These calculated values have been blurred a little, so none is exact

Within approximate r²SCAN, S<sub>i</sub> diffusion in rhombohedral yttrium oxide fluoride (charge state -2) (remark: In r2SCAN a form with the displaced host atom further from the guest, or the host further rearranged, lies up to 0.2 eV below the lowest compact form) is found to have a migration barrier within the (0 0 1) plane of 0.64 eV.